ML estimates for known or invented materials:

ML-r²SCAN predicts that the CaTaBO$_{5}$(100) surface (space group C2/c) has a surface energy of 0.75 J/m2.

ML-r²SCAN gives the NbMnSb(001) surface (space group P4/nmm) a surface energy of 0.51 J/m2.

ML-r²SCAN gives the (10-13) surface of La3In (space group P63/mmc) a surface energy of 0.82 J/m2.

ML-r²SCAN predicts that the YTh$_{2}$(11$\bar{2}$1) surface (space group P6/mmm) has a surface energy of 1.17 J/m2.